Formula; Space group; Method; Speed of sound (transverse waves) [km s⁻¹]
ZnHgTe2; Cm, no. 8; ML-r2SCAN+rVV10; 1.60
Al4Ni2Ir2Pd3; P4/mmm; ML-r2SCAN; 2.83
AlYCa2S5; Cmc21, no. 36; ML-r2SCAN; 3.04
VRu6Pd; P4/mmm; ML-r2SCAN; 3.55
RhSbAs; P21/c, no. 14; ML-r2SCAN; 3.13
InAgGeSe4; I-4, no. 82; ML-r2SCAN+rVV10; 1.70
LuRbS2; P63/mmc, no. 194; ML-r2SCAN+rVV10; 2.48
ScPSe4; P21/c; ML-r2SCAN+rVV10; 1.64
RuAg3S8; P2/m, no. 10; ML-r2SCAN; 2.37
Ga4BeZr; P4/mmm, no. 123; ML-r2SCAN; 2.84
Y3Mg3NiAu2; P-62m; ML-r2SCAN; 1.79
GaLaCaP; Cmcm, no. 63; ML-r2SCAN; 2.79
RhMnCrSi; F-43m, no. 216; ML-r2SCAN; 3.21
Au3Sn4ZrMgY3La4; P-3m1, no. 164; ML-r2SCAN; 2.02
K2PdH4; I4/mmm; ML-r2SCAN; 1.82
Pt4ThK; R32, no. 155; ML-r2SCAN; 1.68